Estimates, from a fitted model

For each compound: ML-estimated optical dielectric constant; ML-estimated thermal conductivity λ [W/(m K)]
antimony(V) fluoride (SbF5) = 2.0 2.57
Fe12Mg2Sr2O22 = 4.8 4.84
Tm0.384B0.576Te = 9 3.74
Pb3MgNi2O9 = 5.8 3.19
La2CaO4 = 4.2 2.35
K2SiSe3 = 3.9 0.94
Sr2TeSe = 5.0 4.44
Al0.64In0.13Ga0.2277Zn0.0023N = 4.6 13.0
Al0.58C0.42N = 3.9 13.4
K3GaAs2 = 6.0 1.29
O3TbY = 3.9 3.12
K4VErSe2S4 = 4.4 0.82
Ge3Nd4O12 = 3.8 2.52
Zn0.45Ni0.55O = 4.6 10.4
Cs3Ti3Te11 = 10 0.96
Na2Sb6O13 = 4.2 2.60